A machine-learned model estimated all of the following values to approximate the stated functional; they are not calculations or measurements. Some random noise has been added.

The ML-predicted r²SCAN data give the segregation energy (final minus initial energy as the dopant leaves the semiconductor interior for the best interface site) for Mg on a host lattice site at the interface of germanium(100) with an overlayer of nickel monosilicide (MnP type) (remark: an idealized interface) as about -2.1 eV.
Applied to Be on Al's site next to Sc on Al's site in rhombohedral LaAlO3 (R-3c), ML-predicted HSE gives the pairing energy for neutral pair from neutral constituents (positive means attraction) as 0.8 eV.
For reference, the ML-predicted r²SCAN work of separation (relaxed separated slabs minus the joined interface, per unit area, with the impurity on its preferred side) for the interface between nickel(001) and baddeleyite-type zirconia(-111) containing an amount of S equivalent to 0.12 ML (remark: not checked against measurements) is 0.5 J/m2.
We report the ML-predicted HSE E_bind for neutral pair from neutral constituents (energy cost of separating the pair) for the Ni_i-Sn_Cu associate in Cu2O (Pn-3m, #224) as 1.3 eV.
The pair stabilization energy (energy saved by combining two neutral defects into a neutral complex) for a pair of adjacent defects in monolayer molybdenum diselenide comprising Fe on the Mo sublattice and the Mo vacancy, according to ML-predicted HSE, is 1.40 eV.
If ML-predicted r²SCAN is used for an interface between Cr3Ge and germanium(111) containing an interstitial Al atom (remark: an idealized interface), the resulting dopant segregation energy (positive if the dopant prefers the semiconductor interior to every interface site) is -3.2 eV.
If you need the segregation energy per atom (most stable interface position minus a position inside the semiconductor) for the a-PrYO3/germanium(100) interface with an extra Pd atom between lattice sites (remark: an idealized interface; a learned potential made the glass), ML-predicted r²SCAN gives about -0.81 eV.
For a Ga-site vacancy adjacent to Re incorporated on the In sublattice (VGa–ReIn) in monoclinic GaInO4Zn (P2/m, #10, ordered alloy structure), we find the ML-predicted HSE binding energy (positive if they attract) (between neutral defects) to be 2.92 eV.
When an interstitial N atom in the interfacial region of tin (white tin)/silicon(111) (remark: an idealized interface) is treated with ML-predicted r²SCAN, the dopant segregation energy (positive if the dopant prefers the semiconductor interior to every interface site) is -1.0 eV.
